# A fitted model's guesses for known or invented materials

CsCr2O4 (cesium chromium oxide) [P2/m]
functional: ML-r2SCAN+U
reflectance at the local minimum of the reflection spectrum: 7 %

Ta6WMo5 [Immm]
functional: ML-r2SCAN
reflectance at the local minimum of the reflection spectrum: 48 %

intermetallic BaW2Ir3 [P4/mmm]
functional: ML-r2SCAN
reflectance at the local minimum of the reflection spectrum: 50 %

H2Ni4GeSb3 [P-4m2]
functional: ML-r2SCAN
reflectance at the local minimum of the reflection spectrum: 44 %

intermetallic Sc4PtIn [F-43m]
functional: ML-r2SCAN
reflectance at the local minimum of the reflection spectrum: 46 %

intermetallic Sc2Pd4PtSn [R-3m]
functional: ML-r2SCAN
reflectance at the local minimum of the reflection spectrum: 39 %

ordered Ba0.625Sr0.125Ca0.25 [Pmc2_1]
functional: ML-r2SCAN
reflectance at the local minimum of the reflection spectrum: 47 %

BaBRuSn2 [I-4m2]
functional: ML-r2SCAN
reflectance at the local minimum of the reflection spectrum: 38 %

intermetallic Mo2RhW5 [Amm2]
functional: ML-r2SCAN
reflectance at the local minimum of the reflection spectrum: 55 %

intermetallic Y4Au12Ga [Im-3m]
functional: ML-r2SCAN
reflectance at the local minimum of the reflection spectrum: 48 %

Y8CAs3Te3 [P4/mmm]
functional: ML-r2SCAN
reflectance at the local minimum of the reflection spectrum: 22 %

Sr2GeSi2 [C2/m]
functional: ML-r2SCAN
reflectance at the local minimum of the reflection spectrum: 37 %

Ni2Pd3Zn3 [Pmmm]
functional: ML-r2SCAN
reflectance at the local minimum of the reflection spectrum: 53 %

intermetallic CaMg12SnBi10 [I4/mmm]
functional: ML-r2SCAN+rVV10
reflectance at the local minimum of the reflection spectrum: 45 %

intermetallic Ti5Ir4Pt [P4/mmm]
functional: ML-r2SCAN
reflectance at the local minimum of the reflection spectrum: 50 %

ordered In0.2Al0.8Co [P4/mmm]
functional: ML-r2SCAN
reflectance at the local minimum of the reflection spectrum: 39 %

Zn3InN3 (zinc indium nitride) [Pmn2_1]
functional: ML-r2SCAN
reflectance at the local minimum of the reflection spectrum: 21 %

HoCo2B2 (holmium cobalt boride) [I4/mmm]
functional: ML-r2SCAN
reflectance at the local minimum of the reflection spectrum: 36 %

BaRu2In2P (barium ruthenium indium phosphide) [P4/mmm]
functional: ML-r2SCAN
reflectance at the local minimum of the reflection spectrum: 39 %

Sr2IrAuC (strontium iridium gold carbide) [P4/mmm]
functional: ML-r2SCAN
reflectance at the local minimum of the reflection spectrum: 39 %

HfCuSb2 (hafnium copper antimonide) [P4/nmm]
functional: ML-r2SCAN
reflectance at the local minimum of the reflection spectrum: 49 %

intermetallic Ca3YEr4 [P4/mmm]
functional: ML-r2SCAN
reflectance at the local minimum of the reflection spectrum: 46 %

intermetallic CrNi2Cu [P4/mmm]
functional: ML-r2SCAN
reflectance at the local minimum of the reflection spectrum: 60 %

intermetallic PdSnGa [Pca2_1]
functional: ML-r2SCAN+rVV10
reflectance at the local minimum of the reflection spectrum: 62 %

Cu4SbS [P4/mmm]
functional: ML-r2SCAN
reflectance at the local minimum of the reflection spectrum: 33 %

Ca3Sc8Sb4Pt6 [Amm2]
functional: ML-r2SCAN+rVV10
reflectance at the local minimum of the reflection spectrum: 40 %

Th2Zn [I4/mcm]
functional: ML-r2SCAN
reflectance at the local minimum of the reflection spectrum: 74 %

Zn2GaFe6Cu6Ni [Pnc2]
functional: ML-r2SCAN
reflectance at the local minimum of the reflection spectrum: 50 %

intermetallic MnCoRuAl [F-43m]
functional: ML-r2SCAN
reflectance at the local minimum of the reflection spectrum: 51 %

Pd3Au3Al2 [P-62m]
functional: ML-r2SCAN
reflectance at the local minimum of the reflection spectrum: 45 %

intermetallic Sr6NiRu [I4/mmm]
functional: ML-r2SCAN
reflectance at the local minimum of the reflection spectrum: 46 %

Yb4Pt6Al23 [C2/m]
functional: ML-r2SCAN
reflectance at the local minimum of the reflection spectrum: 52 %